These calculated values have been blurred a little, so none is exact

wurtzite AlN, Zn_Al substitution beside a calcium atom occupying an aluminum site by approximate HSE06 -> location of ε(+1/0) above the valence band edge -0.25 eV
α-Al2O3, nearest-neighbour pair of one Ga atom in place of a host Al atom and C at a site normally held by Al by approximate HSE06 (remark: C_Al–Ga_Al(-1) has rearranged away from the named sites) -> binding energy (positive if they attract) (C_Al(-1) + Ga_Al(0) → C_Al–Ga_Al(-1)) 0.21 eV
rhombohedral LaAlO3, O vacancy adjacent to Ca occupying one La site by approximate HSE06 -> binding energy, neutral complex from neutral partners 3.45 eV
diamond cubic Si, Bi_Si-C_Si pair by approximate HSE06 -> energy released by the reaction Bi_Si(0) + C_Si(0) → Bi_Si–C_Si(0) 0.1 eV
rutile GeO2, nearest-neighbour configuration of a single N atom replacing O and the Si-on-Ge substitution by approximate HSE06 -> charge-neutral pair binding energy -0.13 eV
ZrSiO4 in I41/amd, 1NN complex of the P_Si substitutional defect with a vacant Si site by approximate HSE06 (remark: P_Si–v_Si can rearrange into a lower defect; v_Si can rearrange into a lower defect) -> fixed-charge binding energy for P_Si(+1) + v_Si(-4) → P_Si–v_Si(-3) 0.65 eV
β-Ga2O3, nearest-neighbour configuration of substitutional Zn on the Ga site and substitutional N on the O site by approximate HSE06 (remark: N_O–Zn_Ga(+6) is lower with its parts further apart; N_O–Zn_Ga(+6) may not be converged; the host may rearrange around N_O–Zn_Ga(+4)) -> ε(+6/+4) measured down from the conduction band edge 4.53 eV
GaSb-I, complex of a Ga vacancy and the Sb vacancy by approximate HSE06 -> ε(0/-2) − E_V 0.87 eV
HfO2 in Pca21, C at a site normally held by O in the first coordination shell of Si on the Hf sublattice by approximate HSE06 -> transition level above valence band (+4/+2) 3.41 eV
rutile SnO2, Nb on the Sn sublattice with a vacancy left by a missing O atom as its nearest neighbour by approximate HSE06 -> energy lowering upon pairing, Nb_Sn(+1) + v_O(+2) → Nb_Sn–v_O(+3) -0.25 eV
monoclinic ZrO2, complex of N occupying one O site and N on the O sublattice at nearest-neighbour separation by approximate HSE06 -> binding energy at E_F = mid-gap 0.32 eV
wurtzite GaN in P63mc, one Ca atom in place of a host Ga atom and one F atom in an interstitial position on neighbouring sites by approximate HSE06 (remark: Ca_Ga–F_i(+1) can rearrange into a lower defect; Ca_Ga–F_i(0) can rearrange into a lower defect; Ca_Ga–F_i can rearrange into a lower defect) -> ε(+1/0) referenced to the valence band edge 0.4 eV